Estimated by a model fitted to DFT

Ag(111) [Fm$\bar{3}$m]/MnSb(10$\bar{1}$0) [P6$_{3}$/mmc] interface | ML-predicted r²SCAN+rVV10 | work of separation: 1.39 J/m²
Fm-3m LaSb(100) on Fm-3m HoTe(100) | ML-predicted r²SCAN+rVV10 | work of separation: 0.82 J/m²